Output of a DFT surrogate for materials that may not exist:

Task: estimate the ML-r2SCAN+rVV10 result for I-4 Ni3P(110) on Fm-3m Ag(110), fit 3.
Answer: minimum atom–atom distance between film and substrate 2.46 Å

Task: estimate the ML-r2SCAN+rVV10 result for cubic ScSb(100) on a GeO₂(101̄1) [P3₂21] substrate, coincidence cell 2.
Answer: minimum atom–atom distance between film and substrate 1.96 Å

Task: estimate the ML-r2SCAN+rVV10 result for tetragonal La₂O₂Te(101) on a tetragonal SnO₂(110) substrate, coincidence cell 2.
Answer: minimum atom–atom distance between film and substrate 2.46 Å

Task: estimate the ML-r2SCAN+rVV10 result for D019 Ti₃Al(0001) on an orthorhombic VB(001) substrate, coincidence cell 4.
Answer: minimum atom–atom distance between film and substrate 2.15 Å

Task: estimate the ML-r2SCAN+rVV10 result for tetragonal PrSF(001) on a CaHfO₃(100) [Pm3̄m] substrate, coincidence cell 3.
Answer: minimum atom–atom distance between film and substrate 2.32 Å

Q: What does ML-r2SCAN+rVV10 give for Fm-3m Ag(111) on P-4m2 Ga2AsP(100) [zincblende (110)]?
A: The minimum atom–atom distance between film and substrate is 2.50 Å.

Task: estimate the ML-r2SCAN+rVV10 result for P21/m ZrSe3(001) on Pm-3m CoGa(111), fit 3.
Answer: minimum atom–atom distance between film and substrate 2.25 Å

Q: What does ML-r2SCAN+rVV10 give for hexagonal LaCu₂(101̄1) on a monoclinic TaSb₂(201̄) substrate?
A: The minimum atom–atom distance between film and substrate is 2.53 Å.

Task: estimate the ML-r2SCAN+rVV10 result for Pnma Cr3C2(001) on I4/mmm SnF4(001).
Answer: minimum atom–atom distance between film and substrate 1.85 Å

Q: What does ML-r2SCAN+rVV10 give for cubic BaMoO₃(110) on an orthorhombic Sr₂In₂O₅(100) substrate?
A: The minimum atom–atom distance between film and substrate is 1.90 Å.

Q: What does ML-r2SCAN+rVV10 give for rhombohedral Bi(011̄2) on a zinc-blende BN(110) substrate, coincidence cell 2?
A: The minimum atom–atom distance between film and substrate is 3.15 Å.

Q: What does ML-r2SCAN+rVV10 give for cubic FeNi₃(100) on a tetragonal CdZnTe₂(112) [zincblende (110)] substrate?
A: The minimum atom–atom distance between film and substrate is 2.48 Å.

Task: estimate the ML-r2SCAN+rVV10 result for tetragonal Ba₂ZnN₂(001) on a cubic SiGe(110) substrate.
Answer: minimum atom–atom distance between film and substrate 3.34 Å

Task: estimate the ML-r2SCAN+rVV10 result for t-HfO₂(100) on a L12 ScRh₃(100) substrate.
Answer: minimum atom–atom distance between film and substrate 2.06 Å

Task: estimate the ML-r2SCAN+rVV10 result for cubic KMnF₃(111) on an orthorhombic AlInN₂(100) [wurtzite (11-20)] substrate, coincidence cell 3.
Answer: minimum atom–atom distance between film and substrate 1.85 Å

Task: estimate the ML-r2SCAN+rVV10 result for tetragonal PbTiO₃(210) on an orthorhombic InGaN₂(100) [wurtzite (11-20)] substrate.
Answer: minimum atom–atom distance between film and substrate 1.92 Å

Task: estimate the ML-r2SCAN+rVV10 result for monoclinic BiVO₄(010) on a cubic PbSe(100) substrate.
Answer: minimum atom–atom distance between film and substrate 2.65 Å

Q: What does ML-r2SCAN+rVV10 give for Fm-3m Cu(111) on P213 PtAl(100)?
A: The minimum atom–atom distance between film and substrate is 2.40 Å.

Task: estimate the ML-r2SCAN+rVV10 result for cubic TmMg(111) on a tetragonal SnO₂(101) substrate.
Answer: minimum atom–atom distance between film and substrate 1.97 Å

Q: What does ML-r2SCAN+rVV10 give for P42/mnm GeO2(100) on Fd-3m LaNi2(111)?
A: The minimum atom–atom distance between film and substrate is 2.03 Å.

Q: What does ML-r2SCAN+rVV10 give for body-centered cubic Nb(110) on an orthorhombic perovskite YScO₃(001) substrate?
A: The minimum atom–atom distance between film and substrate is 2.11 Å.

Q: What does ML-r2SCAN+rVV10 give for face-centered cubic Al(111) on a CsCl-type TbMg(110) substrate?
A: The minimum atom–atom distance between film and substrate is 2.81 Å.

Task: estimate the ML-r2SCAN+rVV10 result for Fm-3m Ir(100) on Pbcn Mo2C(111).
Answer: minimum atom–atom distance between film and substrate 2.13 Å

Task: estimate the ML-r2SCAN+rVV10 result for Pnma NiGe(001) on Fm-3m TbTe(100), fit 2.
Answer: minimum atom–atom distance between film and substrate 2.69 Å